Rough figures, taken from calculations and perturbed at random

Calculations on interstitial C diffusion in nickel (Ni) with approximate r2SCAN yield an Em (3D) of 2.18 eV. With approximate r2SCAN, we obtain for diffusion of the Na_Ca-V_Ca complex in calcium fluoride (CaF₂) in No. 225 (fluorite-type, q = -3) (remark: The guest and the vacancy have formal charges of one sign, so they may repel, and be kept together only by the definition) an Em (3D) of 1.74 eV. Calculations on Ru migration by the interstitial mechanism in ZrO2 in P21/c (monoclinic, charge +4, unpaired electrons: 2) with approximate r2SCAN yield a migration energy barrier along the [1 0 1] direction of 3.72 eV. Calculations on diffusion of the F_O-V_O complex in alumina (Al₂O₃) in No. 12 (θ-phase, q = +1) with approximate HSE06 (remark: At the highest saddle the closed shell isn't the lowest electronic state) yield a migration energy barrier along the [0 1 0] direction of 4.09 eV. Calculations on interstitial S diffusion in ordered Hf₀.₅Zr₀.₅O₂ in No. 7 (ordered ferroelectric, q = -2) with approximate r2SCAN (remark: In r2SCAN a form with the displaced host atom further from the guest, or the host further rearranged, lies up to 0.2 eV below the lowest compact form) yield a (0 1 0) in-plane migration barrier of 1.27 eV. With approximate r2SCAN, we obtain for interstitial Ge diffusion in silica (SiO₂) in No. 154 (α-quartz, q = +2) a migration energy barrier along the [0 0 1] direction of 0.15 eV. With approximate r2SCAN, we obtain for Mg migration by the vacancy mechanism in Au in Fm-3m (fcc, on Au's site, paired with a vacancy of Au) an Em (3D) of 1.02 eV. With approximate r2SCAN, we obtain for interstitial Sb diffusion in silicon (Si) (q = +1) (remark: In r2SCAN a form with the displaced host atom further from the guest, or the host further rearranged, lies up to 0.3 eV below the lowest compact form) an Em (3D) of 0.76 eV. Calculations on interstitial B diffusion in zinc sulfide (ZnS) in No. 216 (zinc-blende, q = +3) with approximate HSE06 yield an Em (3D) of 1.11 eV. Calculations on interstitial Pd diffusion in hafnium silicate (HfSiO₄) in No. 141 (zircon-type, q = 0) with approximate r2SCAN yield a migration energy barrier along the [0 0 1] direction of 0.13 eV. With approximate r2SCAN, we obtain for diffusion of the S_Si-V_Si complex in silicon carbide (SiC) in No. 216 (3C, q = 0, unpaired electrons: 2) an Em (3D) of 4.97 eV. With approximate r2SCAN, we obtain for N migration by the vacancy mechanism in ZnSe in F-43m (zinc-blende, on Se's site, paired with a vacancy of Se, charge -1) an Em (3D) of 3.48 eV. Calculations on interstitial W diffusion in lanthanum aluminate (LaAlO₃) in No. 167 (rhombohedral, q = +2, unpaired electrons: 2) with approximate r2SCAN (remark: If the spin changes on the way, to 0 unpaired electrons, the barrier in r2SCAN could be as low as 1.05 eV, or lower if opposite spins part; If the spin changes on the way, to 0 unpaired electrons, the barrier in HSE06 could be as low as 1.02 eV, or lower if opposite spins part) yield a migration energy barrier along the [1 2 1̄] direction of 1.11 eV. Calculations on interstitial Mg diffusion in zinc telluride (ZnTe) (q = +2) with approximate HSE06 yield an Em (3D) of 0.08 eV. Calculations on interstitial Ti diffusion in germanium (Ge) (q = +2, unpaired electrons: 2) with approximate r2SCAN yield an Em (3D) of 1.49 eV. Calculations on interstitial Br diffusion in yttrium fluoride (YF₃) in No. 62 (orthorhombic, q = -1) with approximate r2SCAN yield a (1 0 0) in-plane migration barrier of 0.86 eV. With approximate HSE06, we obtain for interstitial Al diffusion in cadmium telluride (CdTe) (q = +1) an Em (3D) of 0.92 eV. With approximate r2SCAN, we obtain for Br migration by the interstitial mechanism in ZnO in P63mc (wurtzite, charge -1) an Em (3D) of 0.7 eV. With approximate r2SCAN, we obtain for interstitial Hf diffusion in ordered Si₀.₅Ge₀.₅ in No. 216 (ordered zinc-blende, q = 0, unpaired electrons: 2) (remark: If the spin changes on the way, to 0 unpaired electrons, the barrier in HSE06 could be as low as 1.75 eV) an Em (3D) of 2.13 eV. Calculations on interstitial Ta diffusion in hafnium oxide (HfO₂) in No. 14 (monoclinic, q = +5) with approximate r2SCAN yield a migration energy barrier along the [1 0 1] direction of 2.41 eV. Calculations on interstitial In diffusion in scandium oxide (Sc₂O₃) in No. 206 (bixbyite, q = +1) with approximate r2SCAN yield an Em (3D) of 1.46 eV. With approximate r2SCAN, we obtain for interstitial Cu diffusion in gallium phosphide (GaP) (q = +1) an Em (3D) of 0.38 eV. With approximate r2SCAN, we obtain for interstitial N diffusion in tin dioxide (SnO₂) in No. 136 (rutile, q = +3) a migration energy barrier along the [0 0 1] direction of 0.43 eV. Calculations on interstitial He diffusion in cobalt disilicide (CoSi₂) in No. 225 (fluorite-type) with approximate r2SCAN yield an Em (3D) of 2.88 eV.